F-43m ZnTe(100) on I4/mmm Ca4P2O(001), fit 2 | ML-r2SCAN+rVV10 with HSE06 band edges | valence offset (film less substrate): 0.42 eV
LiAlGe(110)/Ba3SiO5(112) stack, fit 2 | ML-r2SCAN+rVV10 with HSE06 band edges | valence offset (film less substrate): 2.05 eV
P-3m1 CaMg2N2(0001) on I4mm Pb2ZrTiO6(110) [perovskite (100)] | ML-r2SCAN+rVV10 with HSE06 band edges | valence offset (film less substrate): 1.30 eV
Tl2PtCl6(100)/MgWO4(11-1) stack | ML-r2SCAN+rVV10 with HSE06 band edges | valence offset (film less substrate): 1.54 eV
Sb2Te3(0001)/MgSe(100) stack | ML-r2SCAN+rVV10 with HSE06 band edges | valence offset (film less substrate): 0.57 eV
cubic HfO2(111)/SnTe(110) stack | ML-r2SCAN+rVV10 with HSE06 band edges | valence offset (film less substrate): -3.78 eV
Fm-3m CsF(100) on R-3c Al2O3(0001) | ML-r2SCAN+rVV10 with HSE06 band edges | valence offset (film less substrate): -1.18 eV
Pna21 MgSiN2(010) on Pnma BaCeO3(001) | ML-r2SCAN+rVV10 with HSE06 band edges | valence offset (film less substrate): 1.01 eV
F-43m AlSb(100) on I41/amd BaCu2O2(001) | ML-r2SCAN+rVV10 with HSE06 band edges | valence offset (film less substrate): 1.51 eV
Ca3BiN(100)/Li2S(111) stack | ML-r2SCAN+rVV10 with HSE06 band edges | valence offset (film less substrate): 3.43 eV
InS(100)/InP(100) stack, fit 2 | ML-r2SCAN+rVV10 with HSE06 band edges | valence offset (film less substrate): -0.92 eV
SrMg2As2(0001)/TiO2(100) [P42/mnm] stack | ML-r2SCAN+rVV10 with HSE06 band edges | valence offset (film less substrate): 2.93 eV
BaNiO3(10-10)/BaBr2(001) stack | ML-r2SCAN+rVV10 with HSE06 band edges | valence offset (film less substrate): -0.43 eV
Cs2GeF6(110)/Ag2SeO4(011) stack | ML-r2SCAN+rVV10 with HSE06 band edges | valence offset (film less substrate): -3.69 eV
Sb2TeSe2(0001)/Ar(100) stack | ML-r2SCAN+rVV10 with HSE06 band edges | valence offset (film less substrate): 5.99 eV
Fm-3m Li3Sb(100) on Pnma Ca2Sn(101) | ML-r2SCAN+rVV10 with HSE06 band edges | valence offset (film less substrate): -0.37 eV